Estimates for ideal, clean interfaces

DyH2(111) (Fm-3m) grown on HoMg(100) (Pm-3m); ML-estimated r2SCAN+rVV10; work of separation (WoS): 1.51 J/m2